At the ML-r²SCAN with HSE06's shift level, non-crystalline Se-Ge-In (15 at.% Ge and 5 at.% In, balance Se) (remark: a learned potential made the glass; this method failed a lab check) shows a predicted optical band gap Eg from the Tauc plot of 1.59 eV.
According to ML-r²SCAN+rVV10, the tungsten carbide-type MoC(101̄1)–Ag(111) interface (remark: this method failed a lab check) has a work of interfacial separation per unit area of 2.33 J/m^2.
According to ML-r²SCAN+rVV10, P-31c Ti6O(0001) on Pm-3m AuZn(110), fit 2 (remark: this method failed a lab check) has an interface separation energy of 3.83 J/m^2.
At the ML model of a dielectric-dependent hybrid + spin-orbit coupling level, K0.5Ag0.5NbO3/CaZr0.5Sn0.5O3 on SrTiO3(001) (remark: this method failed a lab check) shows a band offset VBM(K₀.₅Ag₀.₅NbO₃) − VBM(CaZr₀.₅Sn₀.₅O₃) of 1.15 eV.
At the ML-DFT-r2SCAN level, the (100) surface of monoclinic Si₂GeBi₉S₆ (space group #5) shows a surface energy of 0.16 J/m^2.
At the ML-DFT-r2SCAN level, the (111) surface of cubic Ti₅Cu₃ (space group #229) shows a surface energy of 2.05 J/m^2.
According to ML-r²SCAN+rVV10, the (0001) surface of Y2H2Se5 (space group P-3m1) has a surface energy of 0.12 J/m^2.
At the ML-DFT-r2SCAN level, orthorhombic Ba₂MgAu₃ (space group #69) shows a shear modulus of 14.0 GPa.